HC0.14N0.86 displays an ML-estimated Young's modulus E of 41.7 GPa. Quick answer: the hafnium tin nitride Hf2SnN has a room-temperature ML-estimated Young's modulus E of 209 GPa.